These calculated values have been blurred a little, so none is exact

approximate HSE06 hybrid DFT gives the K<sub>i</sub> defect in α-quartz silica [P3<sub>2</sub>21] (remark: the host may rearrange around K_i(-1)) a (-/+) charge transition level above the VBM of 6.37 eV. approximate HSE06 hybrid DFT gives Ti on Hf's site next to interstitial Li in monoclinic HfO2 [P21/c] a (+/2+) charge transition level above the VBM of 0.39 eV.